Surrogate-model predictions

Al (111)/K3Bi (10-10) interface
functional: ML-estimated r2SCAN+rVV10
remark: this method failed a lab check: work of separation
work of separation W_sep: 0.5 J m⁻²

Pna21 CdP2(100) on Pbcn BiVO4(010)
functional: ML-estimated r2SCAN+rVV10
work of separation W_sep: 0.8 J m⁻²

CoSn2 (110)/triclinic HfZrO4 (110) [baddeleyite (110)] interface
functional: ML-estimated r2SCAN+rVV10
remark: this method failed a lab check: work of separation
work of separation W_sep: 0.9 J m⁻²

Fd-3m YNi2(100) on P42/nmc Zn3P2(001)
functional: ML-estimated r2SCAN+rVV10
remark: this method failed a lab check: work of separation
work of separation W_sep: 2.5 J m⁻²

ErMg (100)/BeSe (110) interface
functional: ML-estimated r2SCAN+rVV10
remark: this method failed a lab check: work of separation
work of separation W_sep: 1.5 J m⁻²

InP (111)A/RbSmSe2 (0001) interface
functional: ML-estimated r2SCAN+rVV10
work of separation W_sep: 0.3 J m⁻²

P63/mmc Be(10-10) on Fd-3m LiZn(110)
functional: ML-estimated r2SCAN+rVV10
work of separation W_sep: 2.4 J m⁻²

CaF2 (111)/Tm2O2S (0001) interface
functional: ML-estimated r2SCAN+rVV10
work of separation W_sep: 1.5 J m⁻²